Estimates for ideal, clean interfaces

With surrogate r2SCAN+rVV10, we obtain for Sb(0001) on an InTe(100) substrate a separation work of 0.36 J/m2.
Calculations on Dy2O3(110) on a LiCl(100) substrate with surrogate r2SCAN+rVV10 yield a separation work of 0.69 J/m2.